Task: estimate the ML-r2SCAN meta-GGA result for AcCoNi$_2$ intermetallic (space group C2/m, monoclinic).
Answer: resistivity ρ at 300 K 43 μΩ-cm

Q: What does ML-r2SCAN meta-GGA give for Sc$_6$TiS$_3$ (scandium titanium sulfide) (space group P2$_1$/m, monoclinic)?
A: The resistivity ρ at 300 K is 184 μΩ-cm.

Task: estimate the ML-r2SCAN meta-GGA result for TiBeY intermetallic (space group P6$_3$/mmc, hexagonal).
Answer: resistivity ρ at 300 K 90 μΩ-cm

Q: What does ML-r2SCAN meta-GGA give for Si16Ni9Pd16Pt3 (space group P-3m1)?
A: The resistivity ρ at 300 K is 23 μΩ-cm.

Task: estimate the ML-r2SCAN meta-GGA result for La$_4$CuGa intermetallic (space group I422, tetragonal).
Answer: resistivity ρ at 300 K 155 μΩ-cm

Task: estimate the ML-r2SCAN meta-GGA result for La$_3$Nb$_5$Ni$_2$B$_5$ (lanthanum niobium nickel boride) (space group Immm, orthorhombic).
Answer: resistivity ρ at 300 K 89 μΩ-cm

Task: estimate the ML-r2SCAN meta-GGA result for Ti2Si3P3C6 (space group I-4m2).
Answer: resistivity ρ at 300 K 24 μΩ-cm

Q: What does ML-r2SCAN meta-GGA give for BaPt$_2$Sn intermetallic (space group Pmmn, orthorhombic)?
A: The resistivity ρ at 300 K is 23 μΩ-cm.

Q: What does ML-DFT (PBEsol) give for Mn3GeC (space group Pm-3m)?
A: The resistivity ρ at 300 K is 74 μΩ-cm.

Q: What does ML-PBEsol+SOC give for L21 Ni$_2$FeGa?
A: The resistivity ρ at 300 K is 15 μΩ-cm.

Q: What does ML-r2SCAN meta-GGA give for Sr$_3$ZnSn$_3$ intermetallic (space group Imm2, orthorhombic)?
A: The resistivity ρ at 300 K is 95 μΩ-cm.

Q: What does ML-PBEsol+SOC give for MnFeSn4 (space group I4/mcm)?
A: The resistivity ρ at 300 K is 74 μΩ-cm.

Task: estimate the ML-r2SCAN meta-GGA result for TiMoAl$_2$ intermetallic (space group P4/mmm, tetragonal).
Answer: resistivity ρ at 300 K 17 μΩ-cm

Q: What does ML-r2SCAN meta-GGA give for Sc$_3$Se$_4$ (scandium selenide) (space group Cmmm, orthorhombic)?
A: The resistivity ρ at 300 K is 27 μΩ-cm.

Q: What does ML-PBEsol+SOC give for Ba$_5$Zn$_3$ intermetallic (space group P4/mmm, tetragonal)?
A: The resistivity ρ at 300 K is 71 μΩ-cm.

Q: What does ML-r2SCAN meta-GGA give for La$_7$RuPt$_4$ intermetallic (space group Cm, monoclinic)?
A: The resistivity ρ at 300 K is 80 μΩ-cm.

Task: estimate the ML-DFT (PBEsol) result for Mo$_3$NiN (molybdenum nickel nitride) (space group Pm$\bar{3}$m, cubic).
Answer: resistivity ρ at 300 K 40 μΩ-cm

Q: What does ML-r2SCAN meta-GGA give for V$_4$MoSb$_4$ (vanadium molybdenum antimonide) (space group I4/m, tetragonal)?
A: The resistivity ρ at 300 K is 86 μΩ-cm.

Q: What does ML-r2SCAN meta-GGA give for HfMgZrGaSiAs2 (space group P4/nmm)?
A: The resistivity ρ at 300 K is 20 μΩ-cm.

Task: estimate the ML-DFT (PBEsol) result for MgAgIn intermetallic (space group P$\bar{6}$m2, hexagonal).
Answer: resistivity ρ at 300 K 9 μΩ-cm

Task: estimate the ML-r2SCAN meta-GGA result for YRhGaSb3 (space group P4mm).
Answer: resistivity ρ at 300 K 43 μΩ-cm

Q: What does ML-r2SCAN meta-GGA give for Fe$_3$Sn$_4$ intermetallic (space group R$\bar{3}$m, rhombohedral)?
A: The resistivity ρ at 300 K is 32 μΩ-cm.

Task: estimate the ML-r2SCAN meta-GGA result for Ti$_6$CN (space group R$\bar{3}$, rhombohedral).
Answer: resistivity ρ at 300 K 100 μΩ-cm

Task: estimate the ML-r2SCAN meta-GGA result for LaAl2Ga4Ni2Rh2 (space group I4mm).
Answer: resistivity ρ at 300 K 22 μΩ-cm